Machine-learning estimates, not calculations

A Fe-for-Si substitution neighboring a Re-for-Si substitution in alpha-quartz silica (space group No. 154) was studied in surrogate HSE06, where its binding energy E_b for Fe_Si (q = -1) + Re_Si (q = 0) → (Fe_Si–Re_Si) (q = -1) (energy cost of separating the pair) equals 0.45 eV. Y on Ga's site next to interstitial Li in zinc-blende GaSb (space group F-43m) was studied in surrogate HSE06, where its binding energy E_b for Fermi level at the valence band maximum (energy cost of separating the pair) equals 0.11 eV. Sc on Mo's site next to Se on S's site in 2H-MoS2 (space group P63/mmc) was studied in ML-estimated HSE06, where its binding energy E_b for Fermi level at the valence band maximum (energy cost of separating the pair) equals 0.02 eV. Within ML-estimated HSE06, an As-for-O substitution neighboring a Ge-for-Ga substitution in IGZO (space group No. 10) (alloy with ordered site occupancy) is found to have a binding energy E_b for As_O (q = 0) + Ge_Ga (q = +1) → (As_O–Ge_Ga) (q = +1) (energy cost of separating the pair) of 0.16 eV. Within ML-estimated HSE06, an As-for-In substitution neighboring an O-for-P substitution in zinc-blende indium phosphide (space group No. 216) is found to have a binding energy E_b for As_In (q = 0) + O_P (q = +1) → (As_In–O_P) (q = +1) (energy cost of separating the pair) of 1.23 eV. An As-for-Ga substitution neighboring a Fe-for-Ga substitution in wurtzite gallium nitride was studied in surrogate HSE06, where its binding energy E_b for As_Ga (q = +1) + Fe_Ga (q = 0) → (As_Ga–Fe_Ga) (q = +1) (energy cost of separating the pair) equals 0.86 eV. Within surrogate HSE06, Mn on Zr's site next to N on O's site in monoclinic ZrO2 (space group P21/c) is found to have a binding energy E_b for neutral pair from neutral constituents (energy cost of separating the pair) of 1.15 eV. Within ML-predicted HSE06, a Si-for-O substitution neighboring an O vacancy in m-hafnium oxide is found to have a binding energy E_b for Si_O (q = -2) + V_O (q = 0) → (Si_O–V_O) (q = -2) (energy cost of separating the pair) of 0.74 eV. Lu on Si's site next to interstitial O in β-Si3N4 (space group P63/m) was studied in estimated HSE06, where its binding energy E_b for Lu_Si (q = -1) + O_i (q = 0) → (Lu_Si–O_i) (q = -1) (energy cost of separating the pair) equals 0.98 eV. Within ML-estimated HSE06, interstitial H neighboring interstitial Mn in zinc-blende aluminum arsenide (space group No. 216) is found to have a binding energy E_b for H_i (q = -1) + Mn_i (q = +1) → (H_i–Mn_i) (q = 0) (energy cost of separating the pair) of 1.18 eV. C on O's site next to Si on Sc's site in cubic Sc2O3 (space group Ia-3) was studied in ML-predicted HSE06, where its binding energy E_b for C_O (q = +4) + Si_Sc (q = +1) → (C_O–Si_Sc) (q = +5) (energy cost of separating the pair) equals 1.23 eV. Ge on C's site next to interstitial Ni in C (space group Fd-3m) was studied in estimated HSE06, where its binding energy E_b for Fermi level in the middle of the gap (energy cost of separating the pair) equals 0.24 eV.